Neural-network predictions for materials that may not exist (not simulated directly)

formula & symmetry & functional & bulk modulus [GPa] \\
\hline
TaCdSbO6 & C2/m & ML-DFT (r2SCAN) & 139 \\
Cs$_{8}$RbAlGe$_{3}$Cl$_{18}$ & Fm$\bar{3}$m, cubic & ML-r2SCAN+rVV10 & 20.0 \\
Ge$_{2}$Te & Cmcm, orthorhombic & ML-r2SCAN+D4 & 31.4 \\
MgZrNi$_{4}$ & F$\bar{4}$3m, cubic & ML-DFT (r2SCAN) & 166 \\
CeZn$_{2}$Ge & Cmcm, orthorhombic & ML-DFT (r2SCAN) & 74 \\
KBa2Al22Sn3Hg2 & Cmcm & ML-DFT (r2SCAN) & 56 \\
Y3S4O2 & Pmmm & ML-DFT (r2SCAN) & 89 \\
BaMg$_{4}$Tb$_{6}$O$_{15}$ & Im$\bar{3}$m, cubic & ML-r2SCAN+U & 139 \\
HfZr$_{5}$C$_{6}$ & C2/m, monoclinic & ML-r2SCAN+rVV10 & 236 \\
Hf$_{3}$V$_{13}$InCu$_{2}$S$_{28}$ & Ama2, orthorhombic & ML-DFT (r2SCAN) & 67 \\
Ca$_{2}$SrTaTe$_{6}$ & P2$_{1}$/c, monoclinic & ML-DFT (r2SCAN) & 35.7 \\
Ti6Ta3Au4C6 & R3m & ML-DFT (r2SCAN) & 202 \\
Rb$_{12}$Se$_{5}$F$_{2}$ & C2/m, monoclinic & ML-DFT (r2SCAN) & 15.2 \\
Cs$_{2}$Co$_{10}$Ni$_{3}$P$_{4}$O$_{36}$ & P2/c, monoclinic & ML-r2SCAN+U & 77 \\
Y$_{4}$S$_{3}$Se$_{3}$ & Cm, monoclinic & ML-r2SCAN+rVV10 & 58 \\
Pb$_{2}$CaSnSe$_{4}$ & P1, triclinic & ML-r2SCAN+rVV10 & 44.1 \\